Estimated by a model fitted to DFT

Crystal; Method; Remark; Work per unit area to separate the interface into two free surfaces [J/m^2]
Pa-3 PtP2(110) on Cmcm Sr2Ta2O7(010); ML-r²SCAN+rVV10; -; 0.68
cubic hafnium dodecaboride (111)/tetragonal calcium hydride chloride (001) stack; ML-r²SCAN+rVV10; this method failed a lab check: work of separation; 0.31
trigonal zirconium ditelluride (0001)/TiAl3-type NbGa₃ (101) stack; ML-r²SCAN+rVV10; -; 0.97
cubic CoGa (110)/tetragonal iron platinum (001) stack; ML-r²SCAN+rVV10; -; 4.15
hexagonal hafnium diboride (101̄1)/cubic cobalt aluminide (110) stack; ML-r²SCAN+rVV10; -; 4.13
B2 PrHg (100)/hexagonal zirconium diboride (112̄0) stack; ML-r²SCAN+rVV10; -; 3.17
P63/mmc VP(10-10) on Pm-3m PbTiO3(100); ML-r²SCAN+rVV10; this method failed a lab check: work of separation; 0.88
NaCl-type PaAs (100)/rhombohedral KLaTe₂ (101̄1) stack; ML-r²SCAN+rVV10; this method failed a lab check: work of separation; 0.42
cubic iridium (111)/monoclinic lanthanum niobate (010) stack; ML-r²SCAN+rVV10; this method failed a lab check: work of separation; 1.13
Pm-3m SrHg(100) on Cmc21 WP2(021); ML-r²SCAN+rVV10; -; 2.43
tetragonal barium hydride iodide (001)/orthorhombic Si₂CN₄ (100) stack; ML-r²SCAN+rVV10; -; 0.29
cubic ScPd₃ (110)/tetragonal niobium phosphide (001) stack; ML-r²SCAN+rVV10; -; 3.89
Pmmn RuB2(110) on R3m InSe(0001); ML-r²SCAN+rVV10; this method failed a lab check: work of separation; 0.5
monoclinic zirconium triselenide (101)/orthorhombic zinc monoarsenide (010) stack; ML-r²SCAN+rVV10; -; 0.42
rhombohedral bismuth (0001)/trigonal calcium iodide (0001) stack; ML-r²SCAN+rVV10; this method failed a lab check: work of separation; 0.25
L12 NbRh₃ (100)/cubic MgAu (111) stack; ML-r²SCAN+rVV10; -; 3.2
hexagonal chromium aluminum carbide (0001)/cubic AuZn (111) stack; ML-r²SCAN+rVV10; -; 3.45
face-centered cubic platinum (100)/orthorhombic zinc silicon nitride (100) stack; ML-r²SCAN+rVV10; this method failed a lab check: work of separation; 2.63
hexagonal magnesium (0001)/tetragonal CuMnAs (100) stack; ML-r²SCAN+rVV10; -; 1.69
α-W (110)/orthorhombic perovskite sodium magnesium fluoride (010) stack; ML-r²SCAN+rVV10; this method failed a lab check: work of separation; 0.81
α-W (110)/hexagonal Ti₂InN (101̄0) stack; ML-r²SCAN+rVV10; -; 2.48
rhombohedral molybdenum diboride (101̄1)/tetragonal magnesium fluoride (100) stack; ML-r²SCAN+rVV10; this method failed a lab check: work of separation; 0.84
B2 thorium monotelluride (110)/cubic LaRh₂ (111) stack; ML-r²SCAN+rVV10; -; 2.39
L21 Co₂FeSi (111)/tetragonal niobium arsenide (101) stack; ML-r²SCAN+rVV10; -; 3.76
B1 potassium iodide (100)/hexagonal cadmium sulfide (101̄0) stack; ML-r²SCAN+rVV10; -; 0.3
tetragonal diplatinum silicide (101)/trigonal titanium diselenide (0001) stack; ML-r²SCAN+rVV10; -; 0.84
tetragonal yttrium disilicide (001)/orthorhombic strontium hafnate (010) stack; ML-r²SCAN+rVV10; this method failed a lab check: work of separation; 1.29
P42/mnm MnO2(101) on Pmc21 AlInN2(010) [wurtzite (10-10)]; ML-r²SCAN+rVV10; -; 1.66
hexagonal close-packed osmium (0001)/cubic LaPb₃ (100) stack; ML-r²SCAN+rVV10; -; 2.85
tetragonal Ti₄O₅ (101)/hexagonal vanadium aluminum carbide (0001) stack; ML-r²SCAN+rVV10; -; 3.96
monoclinic scandium disilicate (010)/cubic cesium hydride (110) stack; ML-r²SCAN+rVV10; -; 1.31
orthorhombic Ru₂Si (001)/tetragonal dicobalt boride (101) stack; ML-r²SCAN+rVV10; -; 4.12